- PaS5Tl5 (No. 12), S–Tl antisite pair, charge: 0: ML-r2SCAN+rVV10 site-exchange energy for two neighboring atoms 2.5 eV
- zinc sulfide (110)–niobium trialuminide interface: ML-DFT-r2SCAN interface energy per unit area 1.0 J/m^2
- BaO3Ta(10-12) surface (No. 194): ML-DFT-r2SCAN work function Φ 2.9 eV
- R-3m SrCN2(01-12) on Pm-3m NbO(100): ML-r2SCAN+rVV10 (remark: this method failed a lab check) interfacial work of separation 1.6 J/m^2
- BO3Rb3 (No. 11), point defect V_Rb: ML-r2SCAN+rVV10 with HSE06 band edges (remark: further charges may be stable) (0/−1) level relative to the valence band maximum 1.4 eV
- P-4m2 InGaSb2(100) [zincblende (110)] on Pca21 HfO2(100): ML-r2SCAN+rVV10 with HSE06 band edges valence-band offset (InGaSb2 minus HfO2) 4.1 eV
- CrB on InAlAs2(001): ML-r2SCAN with HSE06 band edges (remark: this method failed a lab check) barrier height Φ_Bn 0.6 eV
- Ga2InPd9 (No. 123): ML-DFT-r2SCAN ρ(300 K) 27 uOhm cm
- amorphous In0.6Al0.4O1.5/silicon interface: ML-r2SCAN with hybrid band edges (remark: a learned potential made the glass; this method failed a lab check) conduction-band offset (In0.6Al0.4O1.5 minus Si) -0.8 eV
- KTl7U2O10 (Cm): ML-DFT-r2SCAN total (electronic + ionic) dielectric constant 22
- B15C24N13(0001) surface (No. 174): ML-DFT-r2SCAN ionisation energy 5.1 eV
- O4VY (No. 88), point defect N_O: ML-DFT-HSE06 (remark: further charges may be stable) (+1/0) level relative to the valence band maximum 1.9 eV